Machine-learning estimates, not calculations

[ML-predicted r2SCAN+rVV10] Ba2CaWO6 (110) on KF (100): W_sep = 0.6 J/m2